Calculated results with some random noise added

approximate HSE06 predicts that the V_O-H_i pair in HfO2 (space group Pca21) has a transition level above valence band (-1/-3) of 5.39 eV.